Surrogate-model predictions

## NbIr3 (110) grown on Pd (110)
surrogate r²SCAN+rVV10 results
work of separation: 6.05 J/m²

## PdS2 (001) grown on LiF (100)
surrogate r²SCAN+rVV10 results
work of separation: 0.28 J/m²

## Nb4N5 (001) grown on Ru (0001)
surrogate r²SCAN+rVV10 results
work of separation: 2.93 J/m²

## NbIr (101) grown on TlAgTe (001)
surrogate r²SCAN+rVV10 results
remark: this method failed a lab check: work of separation
work of separation: 1.87 J/m²

## tetragonal YSi2 (001) grown on BaWO4 (001)
surrogate r²SCAN+rVV10 results
remark: this method failed a lab check: work of separation
work of separation: 0.63 J/m²

## α-W (111) grown on BaAgP (0001)
surrogate r²SCAN+rVV10 results
remark: this method failed a lab check: work of separation
work of separation: 0.96 J/m²

## Al (110) grown on VNi3 (001)
surrogate r²SCAN+rVV10 results
work of separation: 4.01 J/m²

## BaSe3 (100) grown on WS2 (0001)
surrogate r²SCAN+rVV10 results
work of separation: 0.24 J/m²

## R-3m Pt3Te4(0001) on R-3 MgPdF6(01-12)
surrogate r²SCAN+rVV10 results
remark: this method failed a lab check: work of separation
work of separation: 0.6 J/m²

## P63/m Nb3S4(10-10) on P63/mmc BaNiO3(11-20)
surrogate r²SCAN+rVV10 results
remark: this method failed a lab check: work of separation
work of separation: 1.3 J/m²

## Nb3B4 (001) grown on BaF2 (111)
surrogate r²SCAN+rVV10 results
remark: this method failed a lab check: work of separation
work of separation: 0.79 J/m²

## TiSi2 (001) [Fddd] grown on PdTe2 (0001)
surrogate r²SCAN+rVV10 results
work of separation: 1.51 J/m²

## RuAl (100) grown on ZrMo2 (100)
surrogate r²SCAN+rVV10 results
work of separation: 5.57 J/m²

## LaPt2 (111) grown on RuGa2 (001)
surrogate r²SCAN+rVV10 results
remark: this method failed a lab check: work of separation
work of separation: 3.02 J/m²

## InSe (0001) [P-6m2] grown on CaGeN2 (100)
surrogate r²SCAN+rVV10 results
work of separation: 0.5 J/m²

## WSi2 (101) grown on BaO2 (110)
surrogate r²SCAN+rVV10 results
remark: this method failed a lab check: work of separation
work of separation: 3.03 J/m²

## Pnma TiSi(210) on R-3m MgCN2(01-12)
surrogate r²SCAN+rVV10 results
remark: this method failed a lab check: work of separation
work of separation: 0.5 J/m²

## TiO (001) grown on cubic ZrO2 (110)
surrogate r²SCAN+rVV10 results
remark: this method failed a lab check: work of separation
work of separation: 2.6 J/m²

## cubic CdSe (110) grown on Mg3NF3 (100)
surrogate r²SCAN+rVV10 results
work of separation: 0.47 J/m²

## YB2 (11-20) grown on Y2BiO2 (001)
surrogate r²SCAN+rVV10 results
work of separation: 2.29 J/m²

## NbAs2 (20-1) grown on As (0001)
surrogate r²SCAN+rVV10 results
work of separation: 0.56 J/m²

## Ru (0001) grown on RbYS2 (0001)
surrogate r²SCAN+rVV10 results
remark: this method failed a lab check: work of separation
work of separation: 0.36 J/m²

## CaTi2O4 (001) grown on Ca2Si (001)
surrogate r²SCAN+rVV10 results
remark: this method failed a lab check: work of separation
work of separation: 1.26 J/m²

## ScGe (010) grown on Sr2Ta2O7 (010)
surrogate r²SCAN+rVV10 results
remark: this method failed a lab check: work of separation
work of separation: 1.53 J/m²

## MoP (0001) grown on YB2 (10-10)
surrogate r²SCAN+rVV10 results
work of separation: 6.55 J/m²

## Ta2N (10-10) grown on Ag (111)
surrogate r²SCAN+rVV10 results
work of separation: 2.57 J/m²

## TiGa3 (112) grown on NbRh3 (110)
surrogate r²SCAN+rVV10 results
work of separation: 4.13 J/m²

## ZrTe (10-10) grown on CoSi2 (110)
surrogate r²SCAN+rVV10 results
work of separation: 1.07 J/m²

## V3B4 (001) grown on RuAl (110)
surrogate r²SCAN+rVV10 results
work of separation: 4.91 J/m²

## P63/mmc WSe2(0001) on P21/c As2Se3(010)
surrogate r²SCAN+rVV10 results
work of separation: 0.27 J/m²

## ZrSiS (001) grown on Tb2O2Te (102)
surrogate r²SCAN+rVV10 results
remark: this method failed a lab check: work of separation
work of separation: 0.55 J/m²

## Mg(0001) on LaInO3(001) (orthorhombic perovskite structure)
surrogate r²SCAN+rVV10 results
remark: this method failed a lab check: a work of adhesion's change between two substrates
work of separation: 2.17 J/m²